Estimated by a model fitted to DFT

## In2O3 [Ia-3, No. 206], interstitial Ta diffusion, bixbyite, triply positive
ML-estimated DFT (r2SCAN) results
migration barrier: 1.77 eV